Approximate values from a learned model.

We ran ML-HSE06 on Ba₄S₁₁Sb₂Si (Cmc2₁) and found that its predicted bandgap energy is 2.43 eV.
We ran ML-HSE06 on amorphous Se77Al12Hf11 oxynitride with 33% N (remark: a learned potential made the glass) and found that its predicted energy gap including band tails is 3.28 eV.